Learned estimates of DFT results for real and hypothetical materials (not simulated directly).

CrHfSe3 in P21/m / ML-DFT-r2SCAN / ħω_p 1.43 eV
VMo₄Al in C2/m / ML-DFT-r2SCAN / ħω_p 3.61 eV
AlZnCu8Si3 in Pmm2 / ML-DFT-r2SCAN / ħω_p 5.73 eV
BaCa₂LaAg₄ in P6/mmm / ML-DFT-r2SCAN / ħω_p 3.24 eV
orthorhombic RuB₂ / ML-DFT-r2SCAN / Drude plasma frequency calculated with r2SCAN 3.81 eV
NbBC in P6₃/mmc / ML-DFT-r2SCAN / ħω_p 6.06 eV
Mn₂Zn₅Ge₃ in Ibam / ML-DFT-r2SCAN / ħω_p 2.97 eV
AlNi₁₀SnPt₄Au₄ in P4/mmm / ML-DFT-r2SCAN / ħω_p 4.30 eV
Sm₅Sn₂Bi₂ in Cmce / ML-DFT-r2SCAN / ħω_p 1.58 eV
Sr₂CoAsSb in P4/mmm / ML-DFT-r2SCAN / ħω_p 3.43 eV
Nb2NiSi2 in Immm / ML-DFT-r2SCAN / ħω_p 2.43 eV
WCrAl₂ in P4mm / ML-DFT-r2SCAN / ħω_p 3.20 eV
Y2Ta2Be3 in Cm / ML-DFT-r2SCAN / ħω_p 2.69 eV
MnCoGaSi in F4̄3m / ML-DFT-r2SCAN / ħω_p 4.57 eV
Hf₂Zr₂Pb₃B₃ in P3̄m1 / ML-DFT-r2SCAN / ħω_p 4.25 eV
MgCo3Ga2 in P4/mmm / ML-DFT-r2SCAN / Drude plasma frequency calculated with r2SCAN 3.35 eV
Hf₅NbCu₄ in P4/mmm / ML-DFT-r2SCAN / ħω_p 3.81 eV
Ca₂PdReO₆ in Fm3̄m / ML-r2SCAN+U / ħω_p 2.21 eV
TiLa2W in Fm-3m / ML-DFT-r2SCAN / ħω_p 4.08 eV
Cu₃Fe₃S₈ in P3m1 / ML-DFT-r2SCAN / ħω_p 1.92 eV
Ca₂Cu₄OMn₃ in P4̄m2 / ML-DFT-r2SCAN / ħω_p 2.91 eV
SrZn₂Al₆ in P4/mmm / ML-DFT-r2SCAN / ħω_p 6.79 eV
Mn2Rh3Co2 in C2/m / ML-DFT-r2SCAN / ħω_p 3.25 eV
Na₇La₄MgSi₁₆ in Fmm2 / ML-DFT-r2SCAN / Drude plasma frequency calculated with r2SCAN 2.01 eV